{"compound": "cubic BaSnO3(110) deposited on η′-Cu6Sn5(110)", "method": "ML-r²SCAN+rVV10", "remark": "this method failed a lab check", "work of separation [J/m²]": 1.4}
{"compound": "cubic Fe(110) deposited on rhombohedral CuInO2(01-12)", "method": "ML-r²SCAN+rVV10", "remark": "this method failed a lab check", "work of separation [J/m²]": 2.2}
{"compound": "cubic Gd2O3(110) deposited on cubic AlP(110)", "method": "ML-r²SCAN+rVV10", "remark": "this method failed a lab check", "work of separation [J/m²]": 2.0}
{"compound": "trigonal CaI2(0001) deposited on cubic NaBr(100)", "method": "ML-r²SCAN+rVV10", "remark": "this method failed a lab check", "work of separation [J/m²]": 0.2}
{"compound": "bcc Cr(100) deposited on tetragonal TiAl(101)", "method": "ML-r²SCAN+rVV10", "remark": "this method failed a lab check", "work of separation [J/m²]": 3.3}
{"compound": "cubic RbF(100) deposited on fcc Al(111)", "method": "ML-r²SCAN+rVV10", "remark": "this method failed a lab check", "work of separation [J/m²]": 0.5}
{"compound": "γ-Bi2MoO6(100) deposited on orthorhombic TaVO5(100)", "method": "ML-r²SCAN+rVV10", "remark": "this method failed a lab check", "work of separation [J/m²]": 0.9}
{"compound": "cubic SrS(100) deposited on SnSe(100) (Pnma), lattice match 2", "method": "ML-r²SCAN+rVV10", "remark": "this method failed a lab check", "work of separation [J/m²]": 0.5}
{"compound": "P42/mnm MoO2(001) on P63mc BeO(11-20), fit 3", "method": "ML-r²SCAN+rVV10", "remark": "this method failed a lab check", "work of separation [J/m²]": 1.7}
{"compound": "rock-salt NaH(100) deposited on tetragonal Na2HgO2(110)", "method": "ML-r²SCAN+rVV10", "remark": "this method failed a lab check", "work of separation [J/m²]": 0.4}
{"compound": "D03 LaMg3(100) deposited on cubic Y2Ti2O7(100)", "method": "ML-r²SCAN+rVV10", "remark": "this method failed a lab check", "work of separation [J/m²]": 1.7}
{"compound": "Pnnm RuP2(101) on C2/m Ga2O3(100), fit 2", "method": "ML-r²SCAN+rVV10", "remark": "this method failed a lab check", "work of separation [J/m²]": 0.8}
{"compound": "CsCl-type SmRh(100) deposited on hexagonal WC(11-20)", "method": "ML-r²SCAN+rVV10", "remark": "this method failed a lab check", "work of separation [J/m²]": 4.6}
{"compound": "hexagonal BaNiO3(10-10) deposited on tetragonal LaCuOSe(102)", "method": "ML-r²SCAN+rVV10", "remark": "this method failed a lab check", "work of separation [J/m²]": 0.8}
{"compound": "hexagonal WN(10-10) deposited on hexagonal BeO(0001)A", "method": "ML-r²SCAN+rVV10", "remark": "this method failed a lab check", "work of separation [J/m²]": 1.4}
{"compound": "hexagonal InGaO3(0001) deposited on orthorhombic GdAlO3(110)", "method": "ML-r²SCAN+rVV10", "remark": "this method failed a lab check", "work of separation [J/m²]": 2.3}
{"compound": "fcc Pt(100) deposited on kesterite Cu2ZnSnS4(001)", "method": "ML-r²SCAN+rVV10", "remark": "this method failed a lab check", "work of separation [J/m²]": 2.4}
{"compound": "paraelectric BaAl2O4(0001) deposited on SiO2(101) (P41212)", "method": "ML-r²SCAN+rVV10", "remark": "this method failed a lab check", "work of separation [J/m²]": 2.9}
{"compound": "cubic Ir(100) deposited on hexagonal La(0001)", "method": "ML-r²SCAN+rVV10", "remark": "this method failed a lab check", "work of separation [J/m²]": 4.8}
{"compound": "Cmcm Sr3Sn2O7(100) on P63/mmc Na3P(10-10)", "method": "ML-r²SCAN+rVV10", "remark": "this method failed a lab check", "work of separation [J/m²]": 0.7}
{"compound": "tetragonal CdAs2(100) deposited on TiSi2(010) (Fddd)", "method": "ML-r²SCAN+rVV10", "remark": "this method failed a lab check", "work of separation [J/m²]": 1.5}
{"compound": "α-Ti3AlC2(0001) deposited on rhombohedral MgPdF6(01-12)", "method": "ML-r²SCAN+rVV10", "remark": "this method failed a lab check", "work of separation [J/m²]": 6.8}
{"compound": "TaN(10-10) (P-62m) deposited on hexagonal MoSe2(0001)", "method": "ML-r²SCAN+rVV10", "remark": "this method failed a lab check", "work of separation [J/m²]": 1.4}
{"compound": "Fm-3m RbBr(100) on Pm-3m ScRh3(110)", "method": "ML-r²SCAN+rVV10", "remark": "this method failed a lab check", "work of separation [J/m²]": 0.8}
{"compound": "I4/m Ti5Se4(100) on Fm-3m MgS(100)", "method": "ML-r²SCAN+rVV10", "remark": "this method failed a lab check", "work of separation [J/m²]": 0.3}
{"compound": "tetragonal NbAs(001) deposited on hexagonal Pt2B(0001)", "method": "ML-r²SCAN+rVV10", "remark": "this method failed a lab check", "work of separation [J/m²]": 4.5}
{"compound": "trigonal SiO2(10-10) deposited on hexagonal BaAgP(10-10)", "method": "ML-r²SCAN+rVV10", "remark": "this method failed a lab check", "work of separation [J/m²]": 1.7}
{"compound": "monoclinic Ni3Sn4(001) deposited on α-V3S(110), lattice match 3", "method": "ML-r²SCAN+rVV10", "remark": "this method failed a lab check", "work of separation [J/m²]": 2.4}
{"compound": "cubic InP(110) deposited on orthorhombic Mo2C(010)", "method": "ML-r²SCAN+rVV10", "remark": "this method failed a lab check", "work of separation [J/m²]": 2.7}
{"compound": "cubic CdTe(111)B deposited on trigonal SrMg2Sb2(0001)", "method": "ML-r²SCAN+rVV10", "remark": "this method failed a lab check", "work of separation [J/m²]": 0.8}
{"compound": "tetragonal ZrO2(100) deposited on cubic Rb2Se(110)", "method": "ML-r²SCAN+rVV10", "remark": "this method failed a lab check", "work of separation [J/m²]": 0.9}
{"compound": "hexagonal WS2(0001) deposited on tetragonal Bi2OS2(001)", "method": "ML-r²SCAN+rVV10", "remark": "this method failed a lab check", "work of separation [J/m²]": 0.4}